Surrogate-model predictions

compound  theory  remark  result
Fm-3m Al(110) on R-3m KBiS2(11-20)  ML-predicted r2SCAN+rVV10  this method failed a lab check: work of separation  work of separation (WoS) 0.79 J/m2
P6_3/mmc Tm(10-11)/R-3m CsICl2(10-11)  ML-predicted r2SCAN+rVV10  this method failed a lab check: work of separation  work of separation (WoS) 2.81 J/m2
I4_1/amd WB(112)/Fm-3m ThSe(100)  ML-predicted r2SCAN+rVV10  -  work of separation (WoS) 2.36 J/m2
Pm-3m YPt3(110)/P3_121 BaZnO2(01-12)  ML-predicted r2SCAN+rVV10  this method failed a lab check: work of separation  work of separation (WoS) 2 J/m2
F-43m ZnTe(110)/P6_3/m Si3N4(11-20)  ML-predicted r2SCAN+rVV10  -  work of separation (WoS) 1.36 J/m2
Cmcm NiB(110)/Fm-3m NaI(100)  ML-predicted r2SCAN+rVV10  this method failed a lab check: work of separation  work of separation (WoS) 0.63 J/m2
P-3m1 Sb2Te(0001)/Fm-3m Ag(100)  ML-predicted r2SCAN+rVV10  -  work of separation (WoS) 1.04 J/m2
TiAl(101) in contact with α-cristobalite-structured SiO2(001)  ML-predicted r2SCAN+rVV10  this method failed a lab check: a work of adhesion's change between two substrates  interfacial cleavage energy 2.42 J/m2
Cmcm Fe3Al2Si4(010) on Pm-3m Ni3Si(110)  ML-predicted r2SCAN+rVV10  -  work of separation (WoS) 4.91 J/m2
Pm-3m CoAl(110)/Pm-3m AuZn(110)  ML-predicted r2SCAN+rVV10  -  work of separation (WoS) 3 J/m2
Im-3m W(111)/P6_3/mmc Pt2Si3(0001)  ML-predicted r2SCAN+rVV10  -  work of separation (WoS) 4.32 J/m2
Pm-3m Ba3SnO(100)/I4/mcm SrS2(001)  ML-predicted r2SCAN+rVV10  this method failed a lab check: work of separation  work of separation (WoS) 2.41 J/m2
Fm-3m Ir(100)/Fm-3m Pt(110)  ML-predicted r2SCAN+rVV10  -  work of separation (WoS) 5.16 J/m2
Pm-3m ScPt(111)/Pm-3n V3Sb(111)  ML-predicted r2SCAN+rVV10  -  work of separation (WoS) 3.5 J/m2
Fm-3m La(110) on Fm-3m Li3Sb(110)  ML-predicted r2SCAN+rVV10  this method failed a lab check: work of separation  work of separation (WoS) 1.11 J/m2
I4/mmm Ca4P2O(001)/P-3m1 Ho2O2Se(0001)  ML-predicted r2SCAN+rVV10  -  work of separation (WoS) 0.79 J/m2
I4_1/amd Sn(100)/I4/m Nb21S8(100)  ML-predicted r2SCAN+rVV10  -  work of separation (WoS) 2.18 J/m2
C2 Ni5Ge3(100)/P4_2/mnm RuO2(100)  ML-predicted r2SCAN+rVV10  -  work of separation (WoS) 2.39 J/m2
F-43m AlAs(111)A on F-43m BeTe(111)B  ML-predicted r2SCAN+rVV10  -  work of separation (WoS) 2.06 J/m2
Al(001) in contact with LaB6(111)  ML-predicted r2SCAN+rVV10  this method has passed no lab check, and failed one on pairs that react  interfacial cleavage energy 1.43 J/m2
I4/mcm Ta2B(001) on Fm-3m CaS(100)  ML-predicted r2SCAN+rVV10  this method failed a lab check: work of separation  work of separation (WoS) 1.17 J/m2
P-62m TaN(10-10)/P2/c InNbO4(010)  ML-predicted r2SCAN+rVV10  this method failed a lab check: work of separation  work of separation (WoS) 2.95 J/m2
Pm-3m SrTiO3(100)/I-42d CuBSe2(101)  ML-predicted r2SCAN+rVV10  -  work of separation (WoS) 0.72 J/m2
Ni(001) in contact with N-terminated Ti3AlN(111)  ML-predicted r2SCAN+rVV10  this method has passed no lab check, and failed one on pairs that react  interfacial cleavage energy 4.06 J/m2